Approximate values: calculated results with some random noise added.

As for Ta2AlC on AlGaAs2(110) (remark: this method failed its lab check), the hole barrier with approximate r2SCAN with HSE06 band edges comes out at about 1.43 eV.
The entry for the H–F complex (H_i–F_i) in diamond-cubic Ge records the approximate HSE06 binding energy (positive if they attract) (between neutral defects) as about 2.00 eV.
Estimated binding energy (positive if they attract) (Mn_Ga(+2) + Zn_Ga(-1) → Mn_Ga–Zn_Ga(+1)) for Mn on Ga's site next to Zn on Ga's site in wurtzite GaN (P63mc) (approximate HSE06): 1.22 eV.
Approximate r²SCAN free energy of segregation to grain boundaries for a solid solution of sodium in iridium at a temperature of 700 K: -0.7 eV.
Property: migration barrier (within the (0 0 1) plane); system: Pt_i migration in hexagonal BN (q=0); approximate r²SCAN value: 0.04 eV.
Based on approximate HSE06, the transition level below conduction band (+5/+4) for the vacancy–N complex (V_Al–N_O) in rhombohedral perovskite AlLaO3 (remark: N_O–v_Al(+5) may not be converged; the host may rearrange around N_O–v_Al(+4)) is estimated at 4.3 eV.
Density functional theory with approximate r2SCAN+rVV10 with HSE06 band edges puts the hole barrier for Pm-3m PrHg(100) on P-43m Cu3TaTe4(100) (remark: this method failed a lab check: a barrier's change between two metals on one substrate; 4f levels left out) at 0.79 eV.
Going by approximate r2SCAN+rVV10 with HSE06 band edges, the hole barrier from the lower sheet into the upper for ZrS2 on PtSeTe (remark: unreliable, as it has next to no gap; this method failed a lab check: barrier for holes) should be about 1.45 eV.
For reference, the approximate r²SCAN segregation energy (from the interior of Si0.5Ge0.5) for interstitial Cl at the Si0.5Ge0.5/Si(111) interface (1.95 × 10¹⁴ atoms per square centimeter) (remark: the alloy is an ordered stand-in) is 0.09 eV.
Modelling the Sn-on-Si defect in atomic layer 4 (site 1, next to 4 Si atoms) of the Si/amorphous Zr0.50Si0.50 junction, sample 2 with approximate r2SCAN (VASP, relaxed, force limit: 0.01, spin orbit: False), one finds that the shift of the electron barrier is -0.05 eV.
Method: approximate HSE06; property: migration barrier (within the (0 0 1) plane); structure: Mg_i migration in hexagonal BN (q=+2); value: about 1.43 eV.
The table lists the approximate HSE06 transition level above valence band (0/-2) for a Mg-for-Hf substitution in orthorhombic HfO2 (#29) (remark: the host may rearrange around Mg_Hf(0)) as about 0.89 eV.
For Hf2Ga3 in contact with SiGe (110) (remark: this method failed its lab check), the electron barrier expected from approximate r2SCAN with HSE06 band edges is 0.3 eV.
The table lists the approximate HSE06 binding energy (positive if they attract) (between neutral defects) for the Ti–F complex (Ti_Si–F_C) in 4H-SiC (#186) as 1.63 eV.
